These calculated values have been blurred a little, so none is exact.

For a system consisting of K hopping between interstitial positions in germanium(IV) oxide (P4₂/mnm, no. 136, rutile, charge state +1), the approximate DFT (r2SCAN) migration energy barrier along the [0 0 1] direction is 0.00 eV.
Next is Sn hopping between interstitial positions in germanium(IV) oxide (P3₁21, no. 152, α-quartz, charge state +2), where approximate DFT (r2SCAN) puts the migration energy barrier along the [0 0 1] direction at 0.12 eV.
System: migration of the C_O–V_O pair in tin(IV) oxide (P4₂/mnm, no. 136, rutile, charge state 0, unpaired electrons: 2) (remark: At the lowest form or the saddle a carrier is only weakly bound, and spreads over much of the supercell); functional: approximate DFT (r2SCAN); migration energy barrier along the [0 0 1] direction: 2.31 eV.
Based on approximate DFT (r2SCAN), the ΔEm for 3D migration for migration of the Zr_Ta–V_Ta pair in tantalum(IV) carbide (Fm-3m, no. 225, rock-salt) is estimated at about 5.22 eV.
